Estimates, from a fitted model

# ML-estimated mean atomic volume [Å³]; ML-estimated Debye temperature θ_D [K]; ML-estimated bulk modulus [GPa]; ML-estimated room-temperature thermal conductivity [W/(m K)]
RbAlH4 17.65 235 10 2.59
ClCrFO₇Pb₂Se₂ 16.04 242 42 0.89
Li3SbTe4 29.2 161 21 1.35
LiRuPb<sub>2</sub> 19.33 177 77 14.3
KP<sub>6</sub>Ag<sub>11</sub>Pb<sub>2</sub>O<sub>23</sub> 13.93 244 72 0.67
Hf<sub>3</sub>Tl 21.7 221 110 12.0
Ba2Sr(BiO3)2 19.20 235 50 1.15
ZnCuAsF 14.76 245 80 8.4
Ho<sub>5</sub>AsPt<sub>2</sub> 23.8 193 80 2.60
K<sub>2</sub>PdC<sub>2</sub>SeO<sub>7</sub> 15.57 251 26 1.78
CeSn<sub>12</sub>Ru<sub>4</sub> (Im-3, No. 204) 22.0 257 100 2.28
Lu3S4 21.9 268 80 9.0
La<sub>21</sub>Mn<sub>8</sub>N<sub>7</sub>C<sub>12</sub> 19.62 269 80 1.83
K<sub>2</sub>AsH<sub>5</sub>O<sub>6</sub> 12.05 312 26 1.02
La<sub>6</sub>GaH<sub>10</sub> (P4<sub>1</sub>, No. 76) 16.17 327 63 15.4
NiAg<sub>2</sub>Pt<sub>3</sub>O<sub>8</sub> 12.22 261 150 3.94
VGe<sub>3</sub> 15.74 436 120 10.9
Fe<sub>4</sub>CCl<sub>6</sub>O 20.6 224 28 1.66
Gd<sub>4</sub>Si<sub>2</sub>Se<sub>3</sub>O<sub>7</sub> 15.51 337 110 2.30
TiCo<sub>2</sub>Sb<sub>0.8</sub>Ge<sub>0.2</sub> 13.92 373 170 10.1
Si<sub>2</sub>V<sub>2</sub>H<sub>8</sub>Zn<sub>2</sub>O<sub>7</sub>N<sub>2</sub> 10.03 443 61 1.68
TiSe<sub>3</sub>O<sub>8</sub> 13.62 335 32 1.70
BrH<sub>4</sub>TiIO<sub>6</sub> 12.94 257 25 1.05
NdRb₃As₂S₈ 29.1 183 18 0.77
P-1 H8SNO6F5 10.10 259 13 1.00
Ca<sub>3</sub>Lu<sub>4</sub>O<sub>9</sub> (R3, No. 146) 14.14 401 130 2.96
CsCeZnSe<sub>3</sub> 31.8 166 23 0.90
K<sub>3</sub>MgF<sub>5</sub> 15.90 380 40 2.75
Ge<sub>0.12</sub>Sn<sub>0.88</sub>S 24.4 223 33 0.84
K5AgP2 31.8 211 21 1.08
KVMoO6 14.98 314 41 1.91
SrSiF<sub>6</sub> 12.12 368 52 2.68